A fitted model's guesses for known or invented materials

* Nd2YMgO5Cl [P2_1/c]: ML-HSE06 with spin-orbit coupling where it matters, over all directions electron effective mass 1.12 m₀
* amorphous Ni73B19La8: ML-DFT (r2SCAN) (remark: a learned potential made the glass) ΔE_f -0.16 eV per atom